# Neural-network predictions for real and hypothetical materials (not simulated directly)

When a NbSe2 contact to monolayer MoSi2N4 is calculated with ML-r²SCAN+rVV10 with HSE06 band edges (remark: this method failed a lab check), the E_c − E_F at the interface is 1.90 eV.
We ran ML-r²SCAN+rVV10 with HSE06 band edges on a Mo (110) contact to monolayer α-In2Se3 (tetrahedral In down) (remark: this method failed a lab check) and found that its E_c − E_F at the interface is 0.50 eV.